Estimates from a network trained on simulations for real and hypothetical materials (not simulated directly)

V₃B₂/Ga₂AsSb (001) stack
functional: ML-r2SCAN with HSE06 band edges
remark: this method failed a lab check
electron Schottky barrier: 0.15 eV

Nb₃Ge/Ge (001) stack
functional: ML-r2SCAN with HSE06 band edges
remark: this method failed a lab check
electron Schottky barrier: 0.53 eV